{"compound": "ordered Y₂TaInSe₂.₅S₂.₅", "space_group": "R3̄m", "method": "ML-HSE06", "predicted band gap [eV]": 0.05}
{"compound": "CsGdS₂", "space_group": "R3̄m", "method": "ML-HSE06", "electronic permittivity": 4.54}
{"compound": "La10Zn9In16Co2", "space_group": "Cmcm", "method": "ML-r²SCAN", "formation energy [eV per atom]": -0.51}
{"compound": "interface between MgSi and Al₂O₃, with 4.5 O/nm² at the interface", "method": "ML-r²SCAN", "remark": "a learned potential made the glass; this method failed a lab check", "effective work function [eV]": 3.55}
{"compound": "cubic LaZn (110)/cubic CoSi (110) interface", "method": "ML-r2SCAN+rVV10", "remark": "this method failed a lab check", "work of separation [J/m²]": 2.84}
{"compound": "junction between In₀.₉₃₇₅Al₀.₀₆₂₅As₀.₈₇₅Sb₀.₁₂₅ and In₀.₆₂₅Al₀.₃₇₅As₀.₈₁₂₅Sb₀.₁₈₇₅ on InP(001)", "method": "ML-HSE06 + SOC", "remark": "this method failed a lab check", "hole barrier from the first layer into the second [eV]": 0.15}
{"compound": "YGaN₂", "space_group": "Pna2₁", "system": "(120) surface", "method": "ML-r²SCAN", "surface energy [J/m²]": 1.39}
{"compound": "RbIrO4", "space_group": "C2/c", "system": "Ir on Rb's site", "method": "ML-r2SCAN with HSE06 band edges", "remark": "further charges may be stable", "transition level above valence band (0/-1) [eV]": 2.00}
{"compound": "La₁₄Zr₄Sn₈O₄₅", "space_group": "P3̄", "method": "ML-r2SCANh", "predicted band gap [eV]": 5.12}
{"compound": "BaGaIO6", "space_group": "P312", "system": "interstitial Cl, in the growth that favours it most", "method": "ML-r2SCAN with HSE06 band edges", "remark": "further charges may be stable", "formation energy with Fermi level in mid gap [eV]": 3.58}
{"compound": "Bi₃Mo₄O₁₆", "space_group": "Cc", "method": "ML-PBEsol", "predicted band gap [eV]": 0.00}
{"compound": "LuAu₄", "space_group": "I4/m", "method": "ML-r2SCAN, from the Fermi surface", "mean plasma frequency [eV]": 5.20}